Neural-network predictions for materials that may not exist

| crystal | space group | theory | interband ε2 (5 eV) |
|---|---|---|---|
| orthorhombic Ho2Ni2Zn | Immm | ML-r²SCAN | 5.47 |